Surrogate-model predictions

Formula, Symmetry, Case, Method, Remark, Result
α-quartz SiO2, P3221, interstitial C next to interstitial K, estimated HSE06, -, "E_bind ((C_i–K_i) (q = +2) formed from C_i (q = +1) + K_i (q = +1), positive = bound) -0.6 eV"
monoclinic HfO2, P21/c, vacancy of Hf next to interstitial N, ML-estimated HSE06, shallow levels aren't counted, trap level Et − Ev (2-/-) 2.12 eV
3C-SiC, -, "diffusion of interstitial Ta, q = +3", ML-predicted HSE06, -, migration barrier 2.11 eV
theta-Al2O3, -, complex formed by K at the Al position and Si at the Al position (K_Al–Si_Al), estimated HSE06, shallow levels aren't counted, trap level Et − Ev (+/2+) 0.27 eV